Estimated by a model fitted to DFT

HfO₂ (space group Pca2₁), diffusion of O-site I via O vacancies, polar orthorhombic, q=+1
functional: estimated HSE
migration barrier: 3.46 eV

wurtzite AlN (space group P63mc), Ga on Al's site next to Mn on Al's site
functional: surrogate HSE
binding energy (positive if they attract) (Fermi level at the valence band's top): -0.01 eV

ZrO2 (space group P21/c), Cr migration by the interstitial mechanism, monoclinic, charge 0
functional: ML-estimated r²SCAN
migration barrier: 2.48 eV

θ-Al2O3 (space group C2/m), Ca on Al's site next to Ga on Al's site
functional: ML-estimated HSE
binding energy (positive if they attract) (Ca_Al(0) + Ga_Al(0) → Ca_Al–Ga_Al(0)): 0.03 eV